Machine-learning estimates for real and hypothetical materials (not first-principles results)

When a Sb atom occupying a Te lattice site (SbTe) in Cu3Ga3Te4Se2 (C2, No. 5) is calculated with ML-r2SCAN+rVV10 with HSE06 band edges (remark: further charges may be stable), the transition level above valence band (0/-1) is 0.07 eV.

When Ag on Ge's site in Cu2CdGeSe2S2 (C2) is calculated with ML-HSE06 (remark: further charges may be stable), the transition level above valence band (0/-1) is 0.37 eV.

When a K vacancy (VK) in K2Ba3HgAs2S2 (P-3m1, No. 164) is calculated with ML-HSE06 (remark: further charges may be stable), the transition level above valence band (0/-1) is 0.19 eV.

We ran ML-r2SCAN with HSE06 band edges on a N atom occupying a S lattice site (NS) in Cd4OS3 (Pmn21, No. 31) (remark: further charges may be stable) and found that its transition level above valence band (0/-1) is 0.87 eV.

When a Cl vacancy (VCl) in K2NaTeSe2Cl (Amm2, No. 38) is calculated with ML-DD-RSH-CAM (remark: further charges may be stable), the transition level above valence band (0/-1) is 2.33 eV.

When Li on Mg's site in Mg2B2O5 (P-1) is calculated with ML-DD-RSH-CAM (remark: further charges may be stable), the transition level above valence band (0/-1) is 2.66 eV.

We ran ML-r2SCAN with HSE06 band edges on a N atom occupying an O lattice site (NO) in CaSn(AsO4)2 (C2/c, No. 15) (remark: further charges may be stable) and found that its transition level above valence band (0/-1) is 2.56 eV.

We ran ML-DD-RSH-CAM on interstitial H in MgTiO3 (R-3) (remark: further charges may be stable) and found that its transition level above valence band (0/-1) is 5.73 eV.

We ran ML-r2SCAN+rVV10 with HSE06 band edges on an Al atom occupying a Si lattice site (AlSi) in SiBiTe2S2 (R3, No. 146) (remark: further charges may be stable) and found that its transition level above valence band (0/-1) is 0.14 eV.

When a N atom occupying an O lattice site (NO) in NiSO4 (P21/c, No. 14) is calculated with ML-HSE06 (remark: further charges may be stable), the transition level above valence band (0/-1) is 2.30 eV.

We ran ML-HSE06 on an In vacancy (VIn) in KSr10In6PSe16 (P-1, No. 2) (remark: further charges may be stable) and found that its transition level above valence band (0/-1) is 0.74 eV.

When a Se-on-F antisite defect (SeF) in Na5Eu5Se3S2F5 (Cmc21, No. 36) is calculated with ML-HSE06 (remark: further charges may be stable), the transition level above valence band (0/-1) is 0.47 eV.

We ran ML-HSE06 on a N atom occupying a S lattice site (NS) in HfSnS3 (Pnma, No. 62) (remark: further charges may be stable) and found that its transition level above valence band (0/-1) is 0.05 eV.

When a Ga atom occupying a P lattice site (GaP) in Cd2SnGeP4 (I-4, No. 82) is calculated with ML-r2SCAN with HSE06 band edges (remark: further charges may be stable), the transition level above valence band (0/-1) is 0.79 eV.

We ran ML-DD-RSH-CAM on a H-on-O antisite defect (HO) in C3H3NOS2 (P21/c, No. 14) (remark: further charges may be stable) and found that its transition level above valence band (0/-1) is 3.20 eV.

When a Li atom occupying a Hg lattice site (LiHg) in AgCuHgSiSe4 (I-4, No. 82) is calculated with ML-r2SCAN with HSE06 band edges (remark: further charges may be stable), the transition level above valence band (0/-1) is 0.04 eV.

We ran ML-r2SCAN with HSE06 band edges on Bi vacancy in Rb2NaBi (P63/mmc) (remark: further charges may be stable) and found that its transition level above valence band (0/-1) is 0.98 eV.

We ran ML-r2SCAN with HSE06 band edges on a Pr atom occupying a Li lattice site (PrLi) in LiZnN (P21/c, No. 14) (remark: further charges may be stable; 4f levels left out) and found that its transition level above valence band (0/-1) is 2.26 eV.

We ran ML-r2SCAN with HSE06 band edges on a Cl vacancy (VCl) in AuOCl (R-3, No. 148) (remark: further charges may be stable) and found that its transition level above valence band (0/-1) is 2.31 eV.

We ran ML-HSE06 on a F vacancy (VF) in CsTl2GaF6 (R-3m, No. 166) (remark: further charges may be stable) and found that its transition level above valence band (0/-1) is 4.36 eV.

We ran ML-HSE06 on a Si-on-Cd antisite defect (SiCd) in Ag2CdSiTe4 (I-42m, No. 121) (remark: further charges may be stable) and found that its transition level above valence band (0/-1) is 1.20 eV.

We ran ML-r2SCAN+rVV10 with HSE06 band edges on a C atom occupying an As lattice site (CAs) in Sr3Ge2As4 (C2/c, No. 15) (remark: further charges may be stable) and found that its transition level above valence band (0/-1) is 0.28 eV.

We ran ML-HSE06 on interstitial O (O_{i}) in Fe3TcO8 (C2, No. 5) (remark: further charges may be stable) and found that its transition level above valence band (0/-1) is 1.62 eV.

When a Cu vacancy (VCu) in SrCuP (P63/mmc, No. 194) is calculated with ML-HSE06 (remark: further charges may be stable), the transition level above valence band (0/-1) is 0.02 eV.